Output of a DFT surrogate (not first-principles results):

Compound; Space group; Theory; Fermi-level density of states g(EF) in the presence of SOC [per eV per atom]
Pt2ZnAl2Si; I-42d; ML-r2SCAN meta-GGA; 0.361